Calculated results with some random noise added

baddeleyite (zirconium(IV) oxide), substitutional chlorine impurity at the oxygen site adjacent to a substitutional nitrogen impurity at the oxygen site by approximate HSE06 hybrid DFT -> binding energy (positive if they attract) (Fermi level at mid-gap) 0.3 eV
alpha-quartz silicon(IV) oxide in P3221, substitutional boron impurity at the silicon site adjacent to a substitutional gallium impurity at the silicon site by approximate HSE06 hybrid DFT -> binding energy (positive if they attract) (B_Si(0) + Ga_Si(-1) → B_Si–Ga_Si(-1)) 0.75 eV
diamond cubic elemental silicon in Fd-3m, substitutional arsenic impurity adjacent to a substitutional phosphorus impurity by approximate HSE06 hybrid DFT -> binding energy (positive if they attract) (As_Si(+1) + P_Si(+1) → As_Si–P_Si(+2)) -0.53 eV
monoclinic hafnium(IV) oxide, substitutional sulfur impurity at the oxygen site adjacent to a substitutional sulfur impurity at the oxygen site by approximate HSE06 hybrid DFT (remark: the host may rearrange around S_O–S_O(+8); S_O–S_O(+8) may not be converged; S_O–S_O(+6) may not be converged; the host may rearrange around S_O–S_O(+6); a level of S_O–S_O may be missing) -> transition level above valence band (+8/+6) 0.88 eV
4H-carborundum in P63mc, substitutional germanium impurity at the silicon site adjacent to a silicon-on-carbon antisite defect by approximate HSE06 hybrid DFT (remark: Ge_Si–Si_C(0) can rearrange into a lower defect) -> binding energy (positive if they attract) (between neutral defects) -0.23 eV
bixbyite diindium trioxide, substitutional magnesium impurity at the indium site adjacent to a substitutional titanium impurity at the indium site by approximate HSE06 hybrid DFT (remark: the host may rearrange around Mg_In–Ti_In(+2); the host may rearrange around Mg_In(+1)) -> binding energy (positive if they attract) (Mg_In(+1) + Ti_In(+1) → Mg_In–Ti_In(+2)) 0.17 eV
theta-aluminum(III) oxide in C2/m, oxygen monovacancy adjacent to an oxygen monovacancy by approximate HSE06 hybrid DFT (remark: v_O–v_O(+4) has rearranged away from the named sites; v_O–v_O(+4) may not be converged) -> binding energy (positive if they attract) (v_O(+2) + v_O(+2) → v_O–v_O(+4)) -1.24 eV
wurtzite AlN in P63mc, vacancy of Al next to interstitial H by approximate HSE06 hybrid DFT (remark: v_Al can rearrange into a lower defect) -> binding energy (positive if they attract) (v_Al(-1) + H_i(+1) → v_Al–H_i(0)) 3.73 eV
wurtzite GaN in P63mc, C on N's site next to Si on Ga's site by approximate HSE06 hybrid DFT -> binding energy (positive if they attract) (C_N(0) + Si_Ga(+1) → C_N–Si_Ga(+1)) 0.44 eV